LaNO4 (space group P-1), (111) surface, from the bulk band edges
functional: ML-r2SCAN
ionisation energy: 7.24 eV

V4P5 (space group C2/m, No. 12)
functional: ML-PBEsol
room-temperature resistivity: 73 micro-ohm cm

amorphous (SiO2)0.92(SrO)0.08
functional: an ML model of a learned potential
density: 2.38 g/cm³

GdSiTe3 (space group R-3, No. 148), neutral gadolinium vacancy, Gd-rich
functional: ML-r2SCAN+rVV10
defect formation energy: 6.46 eV

K2MgTe2 (space group Ibam, No. 72), paired Te-on-Mg and Mg-on-Te antisites, charge: 0
functional: ML-r2SCAN
antisite pair formation energy (nearby sites): 4.38 eV

Pt3Sn(111) on MgO(001)
functional: ML-r2SCAN+rVV10 with HSE06 band edges
n-type Schottky barrier: 4.05 eV

La13Hf3 (space group Amm2, No. 38)
functional: ML-r2SCAN
intraband plasma frequency: 2.31 eV

amorphous Ta49Ge13Se38 (at.%)
functional: ML-r2SCAN+rVV10
remark: a learned potential made the glass
density: 10.43 g/cm³

Ni5Ga3 deposited on GaP(001)
functional: ML-r2SCAN
interfacial energy: 0.95 J/m^2

Pm-3m SrTl(110) on P63/mmc InSe(0001)
functional: ML-r2SCAN+rVV10 with HSE06 band edges
remark: this method failed a lab check
n-type Schottky barrier: 0.09 eV

CuMnO3 (space group P21/c, No. 14), (001) slab
functional: an ML model of the study of adsorption in HSE06 (starting from r2SCAN's structures)
hybrid-DFT (HSE06) adsorption energy for *O: 3.03 eV

BaS2 (space group C2/c), Cl on S's site
functional: ML-r2SCAN+rVV10 with HSE06 band edges
remark: further charges may be stable
trap level E_t − E_v (1+/0): 1.35 eV

CoPb deposited on a-HfO2
functional: ML-r2SCAN
remark: a learned potential made the glass
work of separation W_sep without relaxation: 0.19 J/m^2

Fm-3m Al(110)/Cmce P(010)
functional: ML-r2SCAN+rVV10 with HSE06 band edges
remark: this method failed a lab check
n-type Schottky barrier: 0.27 eV

SrYHgTe2Se (space group Cmcm, No. 63)
functional: ML-r2SCAN+rVV10
m_e*: 0.50 m_0

amorphous (P2O5)0.347(In2O3)0.306(SnO2)0.347
functional: ML-r2SCAN
remark: a learned potential made the glass
static relative permittivity ε_r: 10.0